* LiO(11-20) with a MgAu(110) overlayer, fit 3: ML-r²SCAN+rVV10 with HSE06 band edges (remark: this method failed a lab check) electron barrier 1.23 eV
* Be$_2$C(111) with a Rh(100) overlayer: ML-r²SCAN+rVV10 with HSE06 band edges (remark: this method failed a lab check) electron barrier 1.30 eV
* Pm-3m SmRh(100) on P-4m2 AlInP2(100) [zincblende (110)]: ML-r²SCAN+rVV10 with HSE06 band edges (remark: this method failed a lab check; 4f levels left out) electron barrier 1.05 eV
* Pm-3m AuZn(110) on Fd-3m C(110): ML-r²SCAN+rVV10 with HSE06 band edges (remark: this method failed a lab check) electron barrier 4.20 eV
* Pbcn Mo2C(101) on P63/mmc MoBi2(0001): ML-r²SCAN+rVV10 with HSE06 band edges (remark: this method failed a lab check) electron barrier 0.16 eV
* Pm-3m LaB6(111) on P-3m1 Sm2O2Se(01-11): ML-r²SCAN+rVV10 with HSE06 band edges (remark: this method failed a lab check; 4f levels left out) electron barrier 1.04 eV
* NdPO$_4$(010) with a body-centered cubic W(110) overlayer: ML-r²SCAN+rVV10 with HSE06 band edges (remark: this method failed a lab check; 4f levels left out) electron barrier 3.06 eV
* Bi$_2$S$_3$(100) with a TiN(100) overlayer: ML-r²SCAN+rVV10 with HSE06 band edges (remark: this method failed a lab check) electron barrier -0.46 eV
* cubic CuI(100) with a PdCoO$_2$(01-15) overlayer: ML-r²SCAN+rVV10 with HSE06 band edges (remark: this method failed a lab check) electron barrier 1.78 eV
* Pnma Ni3B(010) on R-3m KNdS2(10-14): ML-r²SCAN+rVV10 with HSE06 band edges (remark: this method failed a lab check; 4f levels left out) electron barrier 0.79 eV
* RbCaF$_3$(100) with a Zr$_3$O(0001) overlayer: ML-r²SCAN+rVV10 with HSE06 band edges (remark: this method failed a lab check) electron barrier 1.43 eV
* P-6m2 WN(0001) on P-4m2 InGaAs2(100) [zincblende (110)]: ML-r²SCAN+rVV10 with HSE06 band edges (remark: this method failed a lab check) electron barrier -0.23 eV
* Cmcm YGe(010) on F-43m GaAs(100), fit 2: ML-r²SCAN+rVV10 with HSE06 band edges (remark: this method failed a lab check) electron barrier 0.81 eV
* PbSe(110) with a TmAu(110) overlayer: ML-r²SCAN+rVV10 with HSE06 band edges (remark: this method failed a lab check; 4f levels left out) electron barrier -0.36 eV
* InSb(100) with a Mg(0001) overlayer: ML-r²SCAN+rVV10 with HSE06 band edges (remark: this method failed a lab check) electron barrier -0.10 eV
* Bi$_2$O$_2$Se(101) with a WN(10-12) overlayer: ML-r²SCAN+rVV10 with HSE06 band edges (remark: this method failed a lab check) electron barrier -0.61 eV
* rhombohedral GeTe(11-20) with a Ni$_3$Sn$_4$(100) overlayer: ML-r²SCAN+rVV10 with HSE06 band edges (remark: this method failed a lab check) electron barrier 0.63 eV
* Li$_3$P(0001) with a LaTe(100) overlayer: ML-r²SCAN+rVV10 with HSE06 band edges (remark: this method failed a lab check) electron barrier -0.15 eV
* P4/mbm Nb3Si2(100) on I-42d AgGaS2(110): ML-r²SCAN+rVV10 with HSE06 band edges (remark: this method failed a lab check) electron barrier 0.75 eV
* Ba$_4$As$_2$O(001) with a Ta(110) overlayer: ML-r²SCAN+rVV10 with HSE06 band edges (remark: this method failed a lab check) electron barrier -0.21 eV
* Gd$_2$Sn$_2$O$_7$(110) with a tetragonal MoO$_2$(100) overlayer: ML-r²SCAN+rVV10 with HSE06 band edges (remark: this method failed a lab check; 4f levels left out) electron barrier 1.69 eV
* cubic ZrO$_2$(110) with a HoAs(100) overlayer: ML-r²SCAN+rVV10 with HSE06 band edges (remark: this method failed a lab check; 4f levels left out) electron barrier 1.11 eV
* Sr$_2$Nb$_2$O$_7$(010) with an Al(100) overlayer: ML-r²SCAN+rVV10 with HSE06 band edges (remark: this method failed a lab check) electron barrier -0.07 eV
* AlInP$_2$(100) [zincblende (110)] with an YbSi$_2$(10-11) overlayer: ML-r²SCAN+rVV10 with HSE06 band edges (remark: this method failed a lab check) electron barrier 1.04 eV